Estimated by a model fitted to DFT

I4/mcm SrS2(112) on F-43m NbFeSb(110) by surrogate r²SCAN+rVV10 → work of interfacial separation 2.33 J/m2
BeAl2O4(100)/Re(0001) interface by surrogate r²SCAN+rVV10 (remark: this method failed a lab check: a work of adhesion's change between two substrates) → work of separation (WoS) 1.62 J/m2
Cmcm TiSi2(021) on Fd-3m C(110) by surrogate r²SCAN+rVV10 (remark: this method failed a lab check: work of separation) → work of interfacial separation 3.58 J/m2
cubic Ni(110)/tetragonal BaHfN2(001) by surrogate r²SCAN+rVV10 (remark: this method failed a lab check: work of separation) → work of interfacial separation 1.02 J/m2
Sr-terminated SrSnO3(010)/Mg(0001) interface by surrogate r²SCAN+rVV10 (remark: this method failed a lab check: a work of adhesion's change between two substrates) → work of separation (WoS) 0.81 J/m2
orthorhombic BaAg2(112)/cubic Ir(100) by surrogate r²SCAN+rVV10 → work of interfacial separation 2.98 J/m2
Pm-3m TbZn(110) on I41md TaAs(001) by surrogate r²SCAN+rVV10 → work of interfacial separation 3.29 J/m2
cubic Cu3TaS4(110)/tetragonal BiOF(001) by surrogate r²SCAN+rVV10 → work of interfacial separation 0.46 J/m2